Estimates from a network trained on simulations for materials that may not exist

- Sr2Bi2O5(1 0 -1) (P2_1/m): an ML model of the study of adsorption in HSE06 (starting from r2SCAN's structures) N adsorption energy (HSE06) 2.79 eV
- niobium monophosphide(0 1 0) (Cmcm): ML-RPBE energy of carbon adsorption with the revised Perdew–Burke–Ernzerhof (RPBE) functional 1.74 eV
- RhPtSi(2 1 0) (F-43m): an ML model of the study of adsorption in HSE06+D4 (starting from r2SCAN+rVV10's structures) E_ads(H) from HSE06+D4 -0.60 eV
- Fe7Mo(1 1 0) (Im-3m): ML-RPBE energy of oxygen adsorption with the revised Perdew–Burke–Ernzerhof (RPBE) functional -1.04 eV
- Zr2VGa3(1 1 0) (Cm): ML-RPBE energy of nitrogen adsorption with the revised Perdew–Burke–Ernzerhof (RPBE) functional -1.31 eV
- Al2Te3 (Fddd), (001) surface: ML-RPBE energy of nitrogen adsorption with the revised Perdew–Burke–Ernzerhof (RPBE) functional 0.97 eV
- PrAg2Ge2(1 1 0) (I4/mmm): ML-RPBE RPBE Ead(COOH) -0.74 eV
- ZrCu2(1 1 0) (I4/mmm): an ML model of the study of adsorption in HSE06+D4 (starting from r2SCAN's structures) energy of adsorption of OH from the D4-corrected HSE06 hybrid functional -1.78 eV